ML-r²SCAN gives SrGe (strontium monogermanide) [C2/m] an interband imaginary permittivity ε″ at 1.5 eV of 9. ML-r²SCAN gives CoBiP [P21/c] a bulk modulus B of 117 GPa. ML-r²SCAN predicts that CdPt₅As [P4/mmm] has a reflectivity at 450 nm of 61 %. ML-r2SCAN+rVV10 shifted to the HSE06 gap gives Rb6CaH8 [R-3] a refractive index at 589 nm for light polarized along c of 1.7. ML-r²SCAN predicts that Ti11Cu3Bi2Rh7 [P3m1] has a R_min at the reflectivity dip of 48 %. ML-r2SCAN+rVV10 predicts that Ge₂SSe [R3̄m] has a speed of longitudinal sound waves of 4.9 km s⁻¹. ML-r2SCAN+rVV10 predicts that Ta₃Bi₅O₁₅ [Pnc2] has a formation energy E_f calculated with spin–orbit coupling (SOC) of -2.1 eV/atom. ML-r2SCAN+U gives ScNi₂SbO₆ [R3] a μ0M of 0.01 T. ML-r²SCAN predicts that Zn₂Hf₂C [R3̄m] has an elastic stiffness constant C13 of 56 GPa. ML-r2SCAN+rVV10 shifted to the HSE06 gap gives AgNa₅P₂ [P6₃/mmc] an ideal solar cell efficiency η (thickness L = 0.5 μm, direct absorption) of 19 %. ML-r²SCAN gives Sr(O₂)₂ (strontium superoxide) [P2₁/c] an average phonon frequency of 308 cm^-1. ML-r2SCAN shifted to the HSE06 gap with spin–orbit coupling gives InCsBr₄ [R3c] a threshold energy for direct absorption of 10 per micrometer of 4.5 eV. ML-r2SCAN+rVV10 predicts that P6₃/mmc Hf (0001) on a R3m InSe (0001) substrate has a minimum distance across the interface d_min of 2.6 Å. ML-r2SCAN+rVV10 predicts that ThTcBr [R-3m] has a DOS(EF) of 0.43 per eV per atom. ML-r²SCAN predicts that RhGaMn₄ [P1̄] has an elastic stiffness constant C66 of 84 GPa. ML-r2SCAN+U+rVV10 gives VNiCsCl₆ [P312] an electron effective mass along the c axis of 17 mₑ.